formula	symmetry	method	hole mass [m_e]
Mg3Te2Se	P21/c	ML-r2SCAN+rVV10	1.11
CaGd4O7	P-1	ML-r2SCAN	5.4
CaTi3O7	Pnma	ML-r2SCAN	5.4
CsCo(AsO4)2	P-1	ML-r2SCAN+U	6.4
C4H6FCsN2O6Se	P-1	ML-r2SCAN+rVV10	22.1
InBiPbC2O9	P2/c	ML-r2SCAN	2.06
AgInPoS	I212121	ML-r2SCAN+rVV10	0.54
C15H14INO	P21	ML-r2SCAN+rVV10	7.7
Rb2CoVS4	Fddd	ML-r2SCAN+rVV10	4.0
Si12H12LiN2O6S	C2/c	ML-r2SCAN+rVV10	5.0
Ni2CoTeO6	R3	ML-r2SCAN+U+rVV10	8.6
Sn(SO4)2·2H2O	P21/c	ML-r2SCAN+rVV10	7.4
AgFe2Cl8	C2/m	ML-r2SCAN+U+rVV10	5.9
Ba2BiTaO6	C2/m	ML-r2SCAN+rVV10	0.49
Ti3Ni4Sb4	I-42m	ML-r2SCAN	1.12
Fr2Se2	Immm	ML-r2SCAN+rVV10	1.36
Ba2LaAsO6	R-3	ML-r2SCAN	2.98
InGaGeS2O2	C2	ML-r2SCAN	1.15
Mg7Ga6GeSe6S12	P2	ML-r2SCAN+rVV10	1.78
Nb3MnO6	C2	ML-r2SCAN+U	2.27
BaYIO6	I-43m	ML-r2SCAN	5.9
Na3HfMgVCl12	P21	ML-r2SCAN+U	17.9
Zn15H32C15N8O8	C2221	ML-r2SCAN+rVV10	3.5
Ba3VSe5	I4/mcm	ML-r2SCAN	2.37
C12H9ClN2	P-1	ML-r2SCAN+rVV10	6.8
C17H12N2O	P-1	ML-r2SCAN+rVV10	7.6
C11H10Cu2Cl2N2Pt	P-1	ML-r2SCAN+rVV10	10.1
P2WO8	Cmm2	ML-r2SCAN+rVV10	5.7
CsBa4Np3O12	Im-3m	ML-r2SCAN	7.5
Mg2ZnSnF8	Cmmm	ML-r2SCAN	2.21
RbTlSnH6	P21212	ML-r2SCAN+rVV10	0.99
perovskite gadolinium orthochromite	-	ML-r2SCAN+U	4.2